Machine-learning estimates, not calculations

Compound, Functional, Interfacial work of separation [J/m^2]
cubic ScPtSb (100) grown on hexagonal chromium disilicide (101̄0), ML-estimated r2SCAN+rVV10, 2.56